Calculated results with some random noise added

At the approximate HSE06 level, a vacancy on the Ge site next to a H atom at an interstitial site in germanium shows a binding energy (positive if they attract) (between neutral defects) of 2.47 eV.

At the approximate r2SCAN level, S migration by the interstitial mechanism in SiC (space group P63mc) (4H, charge 0) shows a rate-limiting migration barrier (within the (0 0 1) plane) of 1.12 eV.

At the approximate HSE06 level, the first-neighbour pair formed by Zn substituting for Ga and Cu occupying one Ga site in zinc-blende GaAs shows a ε(-1/-2) referenced to the valence band edge of 0.54 eV.

According to approximate HSE06, Ga on Si's site next to Pt on Si's site in silicon has a location of ε(0/-1) above the valence band edge of 1.12 eV.

At the approximate HSE06 level, the nearest-neighbour pair of a single Zr atom replacing Ga and a vacant Ga site in monoclinic Ga2O3 (remark: Zr_Ga–v_Ga can rearrange into a lower defect; v_Ga can rearrange into a lower defect) shows a complex binding energy, Zr_Ga(+1) + v_Ga(-1) → Zr_Ga–v_Ga(0) of -0.05 eV.

According to approximate HSE06, the V_In defect and the Se-on-P substitution on neighbouring sites in zinc-blende InP (space group F-43m) (remark: Se_P–v_In can rearrange into a lower defect; v_In can rearrange into a lower defect) has a fixed-charge binding energy (q = -2) of 1.65 eV.

According to approximate HSE06, the 1NN complex of Ti substituting for Zr with a single Ge atom replacing Zr in monoclinic ZrO2 (remark: the host may rearrange around Ge_Zr–Ti_Zr(+2)) has a defect-pair binding energy for Ge_Zr(+1) + Ti_Zr(+1) → Ge_Zr–Ti_Zr(+2) of 0.47 eV.

At the approximate HSE06 level, aluminum replacing a gallium atom next to a gallium vacancy in wurtzite GaN (space group P63mc) shows an equilibrium binding energy at the valence band's top of 0.18 eV.

According to approximate HSE06, the F-on-O substitution immediately neighbouring substitutional N on the O site in rutile SnO2 has a transition level below conduction band (+1/0) of 0.94 eV.

According to approximate HSE06, a single F interstitial directly beside Sr at a site normally held by Hf in monoclinic HfO2 (remark: Sr_Hf–F_i(0) can rearrange into a lower defect; the host may rearrange around Sr_Hf–F_i(0); Sr_Hf–F_i can rearrange into a lower defect; the host may rearrange around Sr_Hf(0); the host may rearrange around F_i(0); F_i can rearrange into a lower defect) has a binding energy of the neutral pair of 2.2 eV.

At the approximate HSE06 level, the Cl_O-Mg_Al complex in α-Al2O3 (space group R-3c) (remark: Cl_O–Mg_Al(-2) has rearranged away from the named sites; the host may rearrange around Cl_O–Mg_Al(-2); at or just beyond a band edge in HSE06) shows a 0/-2 level relative to the VBM of 8.47 eV.

According to approximate HSE06, substitutional B on the Si site and the C_N substitutional defect side by side in β-Si3N4 (space group P63/m) has a pair binding energy at total charge +2 of 1.45 eV.

At the approximate HSE06 level, substitutional gallium on the aluminum sublattice next to a V_N vacancy in wurtzite AlN (space group P63mc) shows a Fermi-level-dependent binding energy at mid-gap of 0.7 eV.

According to approximate HSE06, a F interstitial beside a Zr_Si substitution in α-quartz SiO2 (remark: Zr_Si–F_i can rearrange into a lower defect; F_i can rearrange into a lower defect) has a complex binding energy for total charge -1 of 1.31 eV.

At the approximate HSE06 level, the C-on-O substitution and N on the O sublattice side by side in bixbyite In2O3 shows a binding energy with pair and constituents neutral of 3.41 eV.

According to approximate HSE06, W on Mo's site next to a vacancy of Mo in 2H-MoS2 (space group P63/mmc) (remark: W_Mo–v_Mo(-3) may not be converged) has a location of ε(-2/-3) above the valence band edge of 1.28 eV.

According to approximate HSE06, nitrogen at an oxygen site paired with a missing oxygen atom in cubic Y2O3 has a +2/+1 level relative to the VBM of 1.44 eV.

At the approximate HSE06 level, the interstitial Ar atom carrying total charge 0 in GeO2 (α-quartz) shows a migration enthalpy (along [0 0 1]) of 0.44 eV.

At the approximate HSE06 level, Na at a Sr site next to substitutional Na on the Sr sublattice in tetragonal SrTiO3 (space group I4/mcm) (remark: sensitive to the host's soft mode; the perfect host can distort, which the reference lacks; the host may rearrange around Na_Sr–Na_Sr(0)) shows a binding energy (positive if they attract) (Fermi level at the host's own trapped hole's level) of 0.75 eV.

At the approximate HSE06 level, the Mg_Ti-Mg_Ti complex in anatase TiO2 (space group I41/amd) (remark: the host may rearrange around Mg_Ti–Mg_Ti(0); the host may rearrange around Mg_Ti–Mg_Ti(-1)) shows a transition level for 0/-1 relative to the VBM of 1.43 eV.

According to approximate HSE06, a C_i interstitial beside Mg substituting for C in diamond (remark: Mg_C–C_i(+1) has rearranged away from the named sites) has an association energy for Mg_C(+1) + C_i(0) → Mg_C–C_i(+1) of 6.76 eV.

At the approximate r2SCAN level, Ti-site Zn with an adjacent Ti vacancy in rock-salt TiN shows a hopping barrier for long-range diffusion (in all three dimensions) of 3.47 eV.

At the approximate HSE06 level, the Al-on-Zr substitution directly beside the Y_Hf substitutional defect in HfZrO4 (space group Pc) (an ordered alloy) shows a transition level for 0/-2 relative to the VBM of 1.48 eV.

At the approximate HSE06 level, tin replacing a germanium atom beside boron in place of one germanium atom in zinc-blende SiGe (space group F-43m) (an ordered alloy) (remark: B_Ge–Sn_Ge(-1) can rearrange into a lower defect; Sn_Ge(0) can rearrange into a lower defect) shows a binding energy in the neutral charge state of -0.62 eV.

At the approximate HSE06 level, substitutional Y on the La site and N substituting for O side by side in hexagonal La2O3 shows a complex binding energy for total charge 0 of 0.15 eV.

At the approximate HSE06 level, the O monovacancy and one La atom in place of a host Hf atom on neighbouring sites in HfSiO4 (space group I41/amd) shows a transition level below conduction band (+1/-1) of 3.58 eV.

At the approximate HSE06 level, an O interstitial in InGaZnO4 (space group P2/m) (an ordered alloy) shows a transition level below conduction band (0/-2) of 0 eV.

According to approximate HSE06, the V_La defect and the Mg-on-Al substitution side by side in rhombohedral perovskite LaAlO3 has a transition level above valence band (-3/-4) of 1.28 eV.

At the approximate HSE06 level, a complex of In in place of one Cd atom and a missing Cd atom in zinc-blende CdTe shows a pair binding energy at total charge -1 of 0.61 eV.

According to approximate HSE06, a complex of a single N atom replacing O and an empty Zn lattice site at nearest-neighbour separation in wurtzite ZnO (remark: N_O–v_Zn(+3) can rearrange into a lower defect; N_O–v_Zn can rearrange into a lower defect) has a +3/+1 ionization level above the VBM of 0.85 eV.